Estimated by a model fitted to DFT

| Crystal | Case | Functional | Remark | Result |
|---|---|---|---|---|
| monoclinic HfO2 | Na on the Hf sublattice as a nearest neighbour of one Na atom in place of a host Hf atom | ML-estimated HSE06 | - | binding energy (positive if they attract) (Na_Hf(-1) + Na_Hf(0) → Na_Hf–Na_Hf(-1)) 1.2 eV |
| 3C-SiC | Cd on Si's site next to P on Si's site | estimated HSE06 | shallow levels aren't counted | transition level above valence band (+1/0) 0.21 eV |